# Neural-network predictions for real and hypothetical materials (not simulated directly)

ML-r²SCAN run on Ca₈MgGa₃Ni₂Au₆ (C2/m), neutral Mg vacancy, μ_Mg at the Mg-rich limit finished: E_f = 1.29 eV
ML-r2SCAN+D3 run on non-crystalline GaSiSeS (atomic ratio Ga:Si:Se:S = 6:49:32:13) (remark: a learned potential made the glass) finished: energy of formation (E_form) = -0.30 eV/atom
ML-r²SCAN run on YPd₃/AlGaN₂(000-1) metal-semiconductor junction finished: interface energy = 1.56 J m⁻²
ML-r2SCAN+rVV10 run on Li₆HfZr₂Se₉ (C2/m) finished: hole eff. mass = 0.63 m₀
ML-r²SCAN run on amorphous SiO₂–HfO₂ dielectric stack incorporating an interlayer of uranium oxide (remark: a learned potential made the glass; this method failed a lab check; the HfO2 is largely crystalline) finished: Vt shift = -0.257 V
ML-r2SCAN+rVV10 run on non-crystalline BiAsTe (atomic ratio Bi:As:Te = 34:45:21) (remark: a learned potential made the glass) finished: formation energy relative to the pure elements = 0.00 eV/atom
an ML model of a dielectric-dependent hybrid+SOC run on β-Al0.25Ga1.75O3/β-In0.5Ga1.5O3 on β-Ga2O3(001) (remark: this method failed a lab check) finished: valence band step from β-In₀.₅Ga₁.₅O₃ to β-Al₀.₂₅Ga₁.₇₅O₃ = -0.12 eV
ML-r2SCAN+rVV10 run on InCuSnTe₂Se (Imm2) finished: predicted band gap Eg = 0.09 eV
ML-r2SCAN+rVV10 with HSE06 band edges run on fcc Au(111) on top of tetragonal SnO₂(100), coincidence cell 2 (remark: this method failed a lab check) finished: n-SBH = -0.23 eV
ML-r²SCAN run on Rb₁₂BaEr₁₃SbS₂₅ (P1), neutral S vacancy, μ_S at the S-rich limit finished: E_f = 5.11 eV
ML-r2SCAN+rVV10 run on tetragonal Zr₂Ni(101)/hexagonal MoTe₂(0001) stack (remark: this method failed a lab check) finished: work of separation = 1.36 J m⁻²
ML-r2SCAN+rVV10 with HSE06 band edges run on fcc Ag(100) on top of cubic Ca₃SnO(110) (remark: this method failed a lab check) finished: n-SBH = 0.66 eV